Estimated by a model fitted to DFT

ML-predicted r2SCAN run on SnO2 (P4_2/mnm), vanadium interstitial migration, rutile, q=+2 finished: migration barrier = 0.93 eV
ML-predicted HSE06 run on hexagonal La2O3, F on O's site next to Mn on La's site (remark: shallow levels aren't counted) finished: transition level above valence band (+3/+2) = 0.6 eV
surrogate HSE06 run on zinc-blende ZnSe, Te-on-Se substitution paired with the Mg-on-Zn substitution at nearest-neighbour distance (remark: shallow levels aren't counted) finished: location of ε(+2/0) above the valence band edge = 0.06 eV
surrogate r2SCAN run on SrTiO3 (I4/mcm), diffusing Re interstitials with charge +2, tetragonal finished: hopping barrier for long-range diffusion = 2.04 eV
ML-predicted HSE06 run on quartz-type GeO2, Cd on the Ge sublattice as a nearest neighbour of Si occupying one O site finished: pair binding energy at total charge -2 = 0.73 eV
surrogate HSE06 run on HfZrO4 (Pc), F on O's site next to interstitial Cr, an ordered alloy finished: defect-pair binding energy for F_O(+1) + Cr_i(+1) → F_O–Cr_i(+2) = -0.09 eV
surrogate HSE06 run on α-Al2O3, Ca on Al's site next to interstitial O finished: binding energy associated with Ca_Al(0) + O_i(+1) → Ca_Al–O_i(+1) = 1.24 eV
surrogate HSE06 run on anatase TiO2, Be atom occupying a Ti site paired with a Ge atom occupying a Ti site (remark: shallow levels aren't counted) finished: CBM-referenced depth of ε(0/-2) = 2.38 eV
ML-predicted HSE06 run on zinc-blende AlAs (F-43m), B on Al's site next to a vacancy of As finished: binding energy in the neutral charge state = 0.27 eV
ML-HSE06 run on cubic BAs, 1NN complex of a single Ge atom replacing B with interstitial Li finished: stabilization energy of the pair in Ge_B(+1) + Li_i(+1) + 2 e⁻ → Ge_B–Li_i(0) = 0.09 eV
ML-predicted HSE06 run on β-Ga2O3, interstitial H next to interstitial N (remark: shallow levels aren't counted) finished: location of ε(+2/0) above the valence band edge = 1.87 eV
ML-estimated HSE06 run on h-BN (P63/mmc), complex of substitutional Ga on the B sublattice and Ga substituting for B finished: energy lowering upon pairing, Ga_B(0) + Ga_B(0) + h⁺ → Ga_B–Ga_B(+1) = 0.05 eV
estimated HSE06 run on 3C-SiC, I on the Si site paired with a Si vacancy in the 0 charge state finished: rate-limiting migration barrier = 4.91 eV
ML-HSE06 run on diamond, N_C-Si_C pair finished: binding energy (positive if they attract) (N_C(+1) + Si_C(0) → N_C–Si_C(+1)) = 1.14 eV
ML-estimated r2SCAN run on zinc-blende GaAs, Hf_i in the +4 charge state finished: migration barrier = 2.22 eV
ML-HSE06 run on monoclinic HfO2, Ta occupying one Hf site paired with substitutional Mn on the Hf site at nearest-neighbour distance finished: defect-pair binding energy for Mn_Hf(-2) + Ta_Hf(0) → Mn_Hf–Ta_Hf(-2) = 0.4 eV
ML-predicted HSE06 run on ZnTe (F-43m), interstitial Be atom and a single Hf atom replacing Zn side by side finished: pair binding energy for a Fermi level at mid-gap = -0.1 eV
estimated HSE06 run on w-AlN, Fe_Al-Mn_Al pair (remark: shallow levels aren't counted) finished: transition level above valence band (+1/0) = 1.31 eV
ML-r2SCAN run on InGaAs2 (P-4m2), mobile interstitial W with charge 0, ordered zinc-blende finished: hopping barrier for long-range diffusion = 0.86 eV
ML-HSE06 run on ceria (CeO2) (Fm-3m), Ge occupying one Ce site in the first coordination shell of Fe substituting for Ce (remark: shallow levels aren't counted) finished: ε(+3/+2) measured down from the conduction band edge = 3.25 eV
ML-estimated HSE06 run on α-quartz SiO2, nearest-neighbour configuration of the Sn-on-Si substitution and a single K interstitial finished: energy lowering upon pairing, Sn_Si(0) + K_i(-1) → Sn_Si–K_i(-1) = 3.42 eV
ML-HSE06 run on silicon, one Y atom in place of a host Si atom adjacent to Pd on the Si sublattice finished: complex binding energy with E_F at the valence band's top = 1.16 eV
estimated r2SCAN run on bulk 2H-WSe2, Mo_int carrying total charge +1 finished: migration barrier = 1.44 eV
ML-estimated HSE06 run on monoclinic ZrO2, Ca_Zr-S_O pair (remark: shallow levels aren't counted) finished: ε(+2/0) above the valence band maximum = 1.89 eV
ML-estimated HSE06 run on ZrSiO4 (I41/amd), Cl_i-F_i pair finished: binding energy of the pair in charge state +1 = 1.09 eV
estimated HSE06 run on zinc-blende InP, La at a site normally held by In immediately neighbouring a vacancy on the In sublattice (remark: shallow levels aren't counted) finished: -1/-2 level relative to the VBM = 0.77 eV
ML-predicted HSE06 run on zinc-blende GaP, Co interstitial beside Ca at a Ga site finished: defect-pair binding energy for Ca_Ga(-1) + Co_i(+1) → Ca_Ga–Co_i(0) = 0.63 eV
surrogate HSE06 run on β-Si3N4 (P63/m), Al_Si-Na_i pair finished: energy lowering upon pairing, Al_Si(-1) + Na_i(+1) → Al_Si–Na_i(0) = 0.75 eV
ML-estimated HSE06 run on bulk 2H-MoS2, Sn_Mo substitutional defect with a vacancy left by a missing S atom as its nearest neighbour finished: Fermi-level-dependent binding energy at the conduction band's bottom = 0.07 eV
surrogate HSE06 run on cuprite Cu2O, Si on Cu's site next to Te on O's site (remark: shallow levels aren't counted) finished: depth of the +1/0 level below the CBM = 0.63 eV
ML-estimated r2SCAN run on HfSiO4 (I41/amd), interstitial Au atoms, q = +2, zircon-type finished: migration barrier = 0.61 eV
estimated HSE06 run on fluorite CaF2, single Ni atom replacing Ca directly beside Cd on the Ca sublattice (remark: shallow levels aren't counted) finished: (-2/-4) level measured from the valence band maximum = 8.89 eV